# Neural-network predictions for known or invented materials

At the ML-HSE06 + SOC level, In0.1875Al0.0625Ga0.75As/AlAs0.5P0.5 on Ge(110) (remark: this method failed a lab check) shows an electron barrier from In₀.₁₈₇₅Al₀.₀₆₂₅Ga₀.₇₅As into AlAs₀.₅P₀.₅ of 0.04 eV.
According to ML-HSE06 + SOC, the interface of Hg₀.₃₇₅Cd₀.₁₂₅Mg₀.₅Te with Cd₀.₃₁₂₅Mg₀.₆₈₇₅Te, (001) orientation, at the in-plane lattice constant of InSb (remark: this method failed a lab check) has an electron barrier from Hg₀.₃₇₅Cd₀.₁₂₅Mg₀.₅Te into Cd₀.₃₁₂₅Mg₀.₆₈₇₅Te of 0.70 eV.
At the ML-HSE06 + SOC level, the interface of AlP₀.₃₇₅Sb₀.₆₂₅ with In₀.₁₈₇₅Al₀.₅Ga₀.₃₁₂₅As, (001) orientation, at the in-plane lattice constant of GaAs₀.₆₂₅Sb₀.₃₇₅ (remark: this method failed a lab check) shows an electron barrier from AlP₀.₃₇₅Sb₀.₆₂₅ into In₀.₁₈₇₅Al₀.₅Ga₀.₃₁₂₅As of -0.09 eV.
According to ML-HSE06 + SOC, the interface of GaP with Hg₀.₁₂₅Cd₀.₈₁₂₅Mg₀.₀₆₂₅S₀.₄₃₇₅Se₀.₅₆₂₅, (001) orientation, at the in-plane lattice constant of GaAs (remark: this method failed a lab check) has an electron barrier from GaP into Hg₀.₁₂₅Cd₀.₈₁₂₅Mg₀.₀₆₂₅S₀.₄₃₇₅Se₀.₅₆₂₅ of -0.75 eV.
According to ML-HSE06 + SOC, the interface of GaSb with In₀.₈₇₅Al₀.₁₂₅As, (110) orientation, at the in-plane lattice constant of InP (remark: this method failed a lab check) has an electron barrier from GaSb into In₀.₈₇₅Al₀.₁₂₅As of -0.63 eV.
At the ML-HSE06 + SOC level, In0.0625Ga0.9375N/Mg0.0625Zn0.9375O on GaN(0001) (remark: this method failed a lab check) shows an electron barrier from In₀.₀₆₂₅Ga₀.₉₃₇₅N into Mg₀.₀₆₂₅Zn₀.₉₃₇₅O of -0.11 eV.
At the ML-HSE06 + SOC level, the interface of Si₀.₅Ge₀.₃₇₅Sn₀.₁₂₅ with In₀.₃₁₂₅Al₀.₆₈₇₅As₀.₂₅P₀.₇₅, (001) orientation, at the in-plane lattice constant of GaAs (remark: this method failed a lab check) shows an electron barrier from Si₀.₅Ge₀.₃₇₅Sn₀.₁₂₅ into In₀.₃₁₂₅Al₀.₆₈₇₅As₀.₂₅P₀.₇₅ of 0.09 eV.
At the ML-HSE06 + SOC level, Al0.5625Ga0.4375N/In0.0625Al0.8125Ga0.125N on GaN(0001) (remark: this method failed a lab check) shows an electron barrier from Al₀.₅₆₂₅Ga₀.₄₃₇₅N into In₀.₀₆₂₅Al₀.₈₁₂₅Ga₀.₁₂₅N of 0.12 eV.
At the ML-HSE06 + SOC level, the interface of CdS with CdSe₀.₆₈₇₅S₀.₃₁₂₅, (110) orientation, at the in-plane lattice constant of CdS₀.₆₂₅Te₀.₃₇₅ (remark: this method failed a lab check) shows an electron barrier from CdS into CdSe₀.₆₈₇₅S₀.₃₁₂₅ of 0.00 eV.
According to ML-HSE06 + SOC, GaAs/Cd0.3125Mg0.6875S on GaAs(001) (remark: this method failed a lab check) has an electron barrier from GaAs into Cd₀.₃₁₂₅Mg₀.₆₈₇₅S of 0.09 eV.
At the ML-HSE06 + SOC level, the interface of Si₀.₈₇₅Sn₀.₁₂₅ with In₀.₂₅Al₀.₁₈₇₅Ga₀.₅₆₂₅As, (001) orientation, at the in-plane lattice constant of Si (remark: this method failed a lab check) shows an electron barrier from Si₀.₈₇₅Sn₀.₁₂₅ into In₀.₂₅Al₀.₁₈₇₅Ga₀.₅₆₂₅As of 0.32 eV.
According to ML-HSE06 + SOC, the interface of In₀.₃₇₅Ga₀.₆₂₅As₀.₄₃₇₅P₀.₅₆₂₅ with In₀.₅Al₀.₁₈₇₅Ga₀.₃₁₂₅As, (001) orientation, at the in-plane lattice constant of InP (remark: this method failed a lab check) has an electron barrier from In₀.₃₇₅Ga₀.₆₂₅As₀.₄₃₇₅P₀.₅₆₂₅ into In₀.₅Al₀.₁₈₇₅Ga₀.₃₁₂₅As of -0.12 eV.
At the ML-HSE06 + SOC level, the interface of In₀.₂₅Ga₀.₇₅As₀.₃₁₂₅Sb₀.₆₈₇₅ with In₀.₈₇₅Al₀.₁₂₅As₀.₅₆₂₅Sb₀.₄₃₇₅, (001) orientation, at the in-plane lattice constant of InAs (remark: this method failed a lab check) shows an electron barrier from In₀.₂₅Ga₀.₇₅As₀.₃₁₂₅Sb₀.₆₈₇₅ into In₀.₈₇₅Al₀.₁₂₅As₀.₅₆₂₅Sb₀.₄₃₇₅ of -0.14 eV.
According to ML-HSE06 + SOC, AlAs0.5P0.5/Al0.875Ga0.125As on GaP(001) (remark: this method failed a lab check) has an electron barrier from AlAs₀.₅P₀.₅ into Al₀.₈₇₅Ga₀.₁₂₅As of 0.12 eV.
According to ML-HSE06 + SOC, the interface of In₀.₆₂₅Al₀.₁₈₇₅Ga₀.₁₈₇₅As with Si₀.₈₇₅Ge₀.₁₂₅, (001) orientation, at the in-plane lattice constant of InP (remark: this method failed a lab check) has an electron barrier from In₀.₆₂₅Al₀.₁₈₇₅Ga₀.₁₈₇₅As into Si₀.₈₇₅Ge₀.₁₂₅ of -0.23 eV.
At the ML-HSE06 + SOC level, the interface of InAs₀.₆₂₅P₀.₃₇₅ with In₀.₂₅Al₀.₇₅As₀.₃₇₅Sb₀.₆₂₅, (001) orientation, at the in-plane lattice constant of InP (remark: this method failed a lab check) shows an electron barrier from InAs₀.₆₂₅P₀.₃₇₅ into In₀.₂₅Al₀.₇₅As₀.₃₇₅Sb₀.₆₂₅ of 0.97 eV.